Surrogate-model predictions

HfO2 (space group Pca21), Cu atom at an interstitial site beside Y in place of one Hf atom
functional: ML-estimated HSE06
binding energy (positive if they attract) (between neutral defects): 4.89 eV